Q: What does ML-r2SCAN give for Li3LaSi2 [P21/m]?
A: The predicted band gap is 0.00 eV.

Task: estimate the ML-r2SCAN result for La4Al2O9 [P21/c].
Answer: predicted band gap 4.74 eV